Surrogate-model predictions

With ML-estimated HSE, we obtain for V_Zn–Si_Zn in cubic zinc sulphide (remark: shallow levels aren't counted) a transition level below conduction band (0/-2) of 0.16 eV. With estimated r²SCAN, we obtain for Se migration by the interstitial mechanism in TiO2 [I41/amd] (anatase, charge 0) a migration barrier of 1.13 eV.